A fitted model's guesses (not simulated directly).

With ML-r²SCAN+rVV10, we obtain for P2Se6Zr (P-4) (remark: without LO-TO splitting) an ω_max(Γ) of 502 cm-1.

Calculations on orthorhombic Cl3KMg with ML-r²SCAN+rVV10 (remark: without LO-TO splitting) yield an ω_max(Γ) of 328 cm-1.

Calculations on Br10Cd2Pd3Sc (Pmm2) with ML-r²SCAN+rVV10 (remark: without LO-TO splitting) yield an ω_max(Γ) of 273 cm-1.

With ML-r²SCAN+U, we obtain for F36Fe4K12NiZn7 (P4/nmm) (remark: without LO-TO splitting) an ω_max(Γ) of 540 cm-1.